Calculated results with some random noise added

| Formula | Space group | System | Functional | Remark | Result |
|---|---|---|---|---|---|
| 4H-silicon carbide | - | F interstitial adjacent to Cl substituting for C | approximate DFT-HSE06 | - | pair binding energy (Cl_C²⁺ + F_i⁻ → (Cl_C–F_i)⁺, positive if bound) 1.87 eV |
| bixbyite In2O3 | Ia-3 | Hf on In's site next to Mg on In's site | approximate DFT-HSE06 | - | pair binding energy (Hf_In⁺ + Mg_In⁻ → (Hf_In–Mg_In)⁰, positive if bound) 0.6 eV |
| titanium mononitride | - | diffusion of the As_N-Vac_N complex | approximate DFT-r2SCAN | - | ΔEm for 3D migration 3.44 eV |
| wurtzite ZnO | P63mc | Ga on Zn's site next to Mg on Zn's site | approximate DFT-HSE06 | - | pair binding energy (neutral pair from neutral constituents, positive if bound) 0.51 eV |
| ordered Hf0.5Zr0.5O2 | Pc | Ta substituting for Hf adjacent to Si substituting for Hf, an ordered alloy | approximate DFT-HSE06 | - | ε(+/2+) − Ev 0.67 eV |
| cuprite copper(I) oxide | - | Cl substituting for O adjacent to Cl substituting for O | approximate DFT-HSE06 | - | pair binding energy (Cl_O⁺ + Cl_O⁺ → (Cl_O–Cl_O)²⁺, positive if bound) 0.4 eV |
| α-aluminum oxide | - | F substituting for O adjacent to C substituting for O | approximate DFT-HSE06 | - | pair binding energy (C_O²⁺ + F_O⁺ → (C_O–F_O)³⁺, positive if bound) -0.56 eV |
| baddeleyite-type hafnia | - | S substituting for O adjacent to Al substituting for Hf | approximate DFT-HSE06 | the host may rearrange around Al_Hf–S_O(+5); Al_Hf–S_O(+5) may not be converged; the host may rearrange around S_O(+6); S_O(+6) may not be converged; a level of Al_Hf–S_O may be missing | pair binding energy (Al_Hf⁻ + S_O⁶⁺ → (Al_Hf–S_O)⁵⁺, positive if bound) 3.55 eV |
| Si2N2O | Cmc21 | B on Si's site next to P on Si's site | approximate DFT-HSE06 | - | pair binding energy (B_Si⁻ + P_Si⁺ → (B_Si–P_Si)⁰, positive if bound) 0.86 eV |
| monoclinic zirconium dioxide | P21/c | O vacancy defect adjacent to N substituting for O | approximate DFT-HSE06 | at or just beyond a band edge in HSE06 | ε(2-/-) − Ev 5 eV |
| anatase TiO2 | I41/amd | vacancy of O next to a vacancy of Ti | approximate DFT-HSE06 | the host may rearrange around v_O–v_Ti(+2); a lower state of v_O–v_Ti(+2) may be missing; the host may rearrange around v_O–v_Ti(+1) | Ec − ε(+/2+) 2.48 eV |
| bixbyite scandia | - | Co_i migration, 1+ charge state, unpaired electrons: 2 | approximate DFT-r2SCAN | - | ΔEm for 3D migration 1.81 eV |